Machine-learning estimates, not calculations

- GaSb in F-43m, Zr migration by the interstitial mechanism, zinc-blende, charge 0: ML-predicted r2SCAN migration barrier 1.36 eV
- ZrO2 in P42/nmc, Au migration by the interstitial mechanism, tetragonal, charge +2: ML-estimated HSE06 migration barrier 1.92 eV
- aluminum arsenide (AlAs), V_Al-mediated Zr_Al diffusion, charge state -2: ML-estimated r2SCAN migration barrier 1.96 eV
- nickel disilicide (NiSi₂) in Fm3̄m, No. 225, V_Si-mediated Co_Si diffusion, fluorite-type: estimated r2SCAN migration barrier 1.72 eV
- zirconium silicate (ZrSiO₄) in I4₁/amd, No. 141, interstitial S (Sᵢ) diffusion, zircon-type, charge state -2: ML-estimated r2SCAN migration barrier 0.35 eV
- Al2O3 in R-3c, Pd migration by the interstitial mechanism, corundum, charge +3: estimated r2SCAN migration barrier 3.28 eV
- ordered Si₀.₅Ge₀.₅ in F4̄3m, No. 216, interstitial Ni (Niᵢ) diffusion, ordered zinc-blende, charge state +1: estimated HSE06 migration barrier 0.31 eV
- zinc sulfide (ZnS) in F4̄3m, No. 216, interstitial I (Iᵢ) diffusion, zinc-blende, charge state +1: ML-predicted r2SCAN migration barrier 0.66 eV
- yttrium oxide (Y₂O₃) in Ia3̄, No. 206, interstitial I (Iᵢ) diffusion, bixbyite, charge state +1: surrogate r2SCAN migration barrier 1.27 eV
- silicon carbide (SiC) in F4̄3m, No. 216, interstitial Bi (Biᵢ) diffusion, 3C, charge state 0: estimated r2SCAN migration barrier 2.02 eV